| Compound | Theory | VBO (ZrSe3 − GeTe) [eV] |
|---|---|---|
| ZrSe3(001)/cubic GeTe(100) interface | ML-r²SCAN+rVV10 with HSE06 band edges | -1.00 |